Predictions of a model fitted to DFT for materials that may not exist (not calculations):

| crystal | symmetry | theory | remark | result |
|---|---|---|---|---|
| TiO₂(101) [I4₁/amd] with a HfSiS(001) [P4/nmm] overlayer | - | ML-r2SCAN+rVV10 with HSE06 band edges | this method failed a lab check | n-type barrier height 0.2 eV |
| Y₂CaSe₄(001) surface | C2/c | ML-r²SCAN | - | valence band maximum below the vacuum level 5.7 eV |
| a-Si-As-Se-Ga (30 at.% As, 22 at.% Se and 5 at.% Ga, balance Si) | - | an ML model of a learned potential | - | volumetric mass density 3.8 g cm⁻³ |
| NpInLiCl₆(110) surface | Pnna | ML-r2SCAN+rVV10 | - | valence band maximum below the vacuum level 6.6 eV |
| MoV₅Sb₂ | P-4m2 | ML-revTPSS | - | E_f -0.2 eV atom⁻¹ |
| crystalline Ti₃AlN₄/amorphous Al₂O₃ | - | ML-r²SCAN | a learned potential made the glass; this method failed a lab check | EWF 3.3 eV |
| Nb₃YbSr₂BaCs₂O₁₃ | P-1 | ML-r²SCAN | - | shear modulus 28 GPa |
| Al₈ZnIr₂(10-17) surface | R-3m | ML-r²SCAN | - | surface energy γ 1.3 J m-2 |
| BaCe2CoS5 | I4/mcm | ML-r²SCAN | - | CBM effective mass 4 mₑ |
| amorphous Sn76Zn13Al7Te4 oxide | - | ML-r²SCAN | a learned potential made the glass | static dielectric constant 14 |
| Pt(001) on C(110) (diamond structure) | - | ML-r2SCAN+rVV10 | this method failed a lab check | interface separation energy 4.7 J m-2 |
| IrTi₂S₄(100) surface | C2/m | ML-r2SCAN+rVV10 | - | surface energy γ 0.9 J m-2 |